Crystal & Space group & System & Functional & Remark & Result \\
\hline
monoclinic BaAl₂Ge₂O₈ & P2₁/c, monoclinic & for T = 300 K & ML-DFT-r2SCAN & - & isotopically pure lattice thermal conductivity 3.12 W/(m·K) \\
Mg2BrCl3 & R-3m & S on Br's site & ML-r2SCAN+rVV10 with HSE06 band edges & further charges may be stable & (1+/0) donor level above the valence band 1.23 eV \\
monoclinic Y₂ScZrSb₄ & P2/m, monoclinic & - & ML-DFT-r2SCAN & - & formation energy from the elements -1.16 eV/atom \\
lead sesquioxide (10-2) on top of PdGa(100) & - & - & ML-r2SCAN+rVV10 & this method failed a lab check & work of interfacial separation 1.53 J m-2 \\
triclinic Rb₃NaAg₂Br₆ & P1, triclinic & - & ML-DFT-r2SCAN & - & hole effective mass 3.4 mₑ \\
Hf5CePbB8 & P3m1 & - & ML-DFT-r2SCAN & - & incompressibility 168 GPa \\
rhombohedral CdIn₄As₄S & R3m, rhombohedral & N_S defect, in the growth limit that most favours this defect & ML-r2SCAN+rVV10 with HSE06 band edges & further charges may be stable & defect formation energy E^f for a mid-gap Fermi level 2.19 eV \\
orthorhombic RuOs₃O₈ & Immm, orthorhombic & (121) facet & ML-DFT-PBEsol & - & work function φ 5.33 eV \\
nickel ditelluride (0001)/indium arsenide (110), lattice match 3 & - & - & ML-r2SCAN+rVV10 with HSE06 band edges & this method failed a lab check & Ec − EF at the interface -0.27 eV \\
Rh in Ta at 500 K & - & - & ML-DFT-r2SCAN & - & free energy change per solute atom on segregation from the bulk to grain boundaries -0.61 eV \\
PrB5C & P4mm & - & ML-DFT-r2SCAN & - & formation energy from the elements -0.40 eV/atom \\
film of chromia(0001) on indium monosulfide (010), lattice match 2 & - & - & ML-r2SCAN+rVV10 with HSE06 band edges & - & valence band offset ΔEv (positive if lower in the substrate) -0.85 eV \\
silicon yttrium lanthanum oxide glass (Y/(Si+Y+La) = 0.21, La/(Si+Y+La) = 0.06) & - & - & ML-r2SCAN+rVV10 & a learned potential made the glass & Young's modulus 74 GPa \\
tetragonal ordered Cs₀.₅Na₀.₅F & P4/nmm, tetragonal & for T = 300 K & ML-r2SCAN+rVV10 & - & isotopically pure lattice thermal conductivity 1.80 W/(m·K) \\
rhombohedral ErBiO₃ & R3c, rhombohedral & - & ML-DFT-r2SCAN & - & total (electronic + ionic) dielectric constant 24.3 \\
crystalline Ti3Pt on amorphous ZrO2 with 7 O/nm² between them & - & - & ML-DFT-r2SCAN & a learned potential made the glass & unrelaxed W_sep 4.05 J m-2 \\
cubic ZrNiRuAl & F-43m, cubic & - & ML-DFT-r2SCAN & - & plasma frequency ωp 4.16 eV \\
Ba7TiN6 & Pbcn & - & ML-r2SCAN+rVV10 & - & incompressibility 57 GPa \\
monoclinic Y₂OBr₃ & C2/m, monoclinic & V_O defect & ML-DD-RSH-CAM & further charges may be stable & (0/1-) acceptor level above the valence band 2.12 eV \\
LaTh2ON3 & R-3m & at 300 K & ML-r2SCAN+rVV10 & - & isotopically pure lattice thermal conductivity 10.5 W/(m·K) \\
C10H9IO2S & P-1 & - & ML-r2SCAN+rVV10 & - & hole effective mass 6.1 mₑ \\
P-6m2 MoP(0001) on Pbca HfO2(011) & - & - & ML-r2SCAN+rVV10 & this method failed a lab check & work of interfacial separation 2.07 J m-2 \\
RbLi2Br2Cl & Cmcm & (110) surface, from the bulk band edges & ML-DFT-HSE06 & - & ionization potential (IP) 7.16 eV \\
interface between zinc(0001) and antimony trioxide (100) & - & - & ML-r2SCAN+rVV10 with HSE06 band edges & - & Ec − EF at the interface 1.14 eV \\